## orthorhombic Ho4GeB3 (space group No. 25)
ML-r²SCAN results
unscreened plasma frequency ωp from the r²SCAN functional: 2.97 eV

## orthorhombic ErNiGa2 (space group No. 63)
ML-r2SCAN, from the Fermi surface results
average plasma frequency: 4.22 eV

## monoclinic Ti4Zn3In3Ru3 (space group No. 6)
ML-r²SCAN results
plasma energy: 2.30 eV

## rhombohedral K2Eu2PoBr6Cl6 (space group No. 160)
ML-r2SCAN+rVV10 results
plasma energy: 0.37 eV

## rhombohedral Nb3Fe8Ni (space group No. 160)
ML-r²SCAN results
plasma energy: 2.53 eV

## monoclinic TaCrIr14Pt3Rh12 (space group No. 6)
ML-r²SCAN results
plasma energy: 5.07 eV

## Sr2MoO4 (space group Immm)
ML-r2SCAN+U results
plasma energy: 2.50 eV

## tetragonal Zr5Zn4Al (space group No. 123)
ML-r²SCAN results
plasma energy: 2.66 eV

## rhombohedral Sc4Cu2ZnIn (space group No. 166)
ML-r²SCAN results
plasma energy: 3.80 eV

## trigonal Ca3La3MgGaAg (space group No. 156)
ML-r²SCAN results
plasma energy: 1.83 eV

## FePd2Pt3 (space group Cmmm)
ML-r²SCAN results
plasma energy: 5.51 eV

## tetragonal Sc2Mg2AgAu2Zn (space group No. 115)
ML-r²SCAN results
plasma energy: 5.24 eV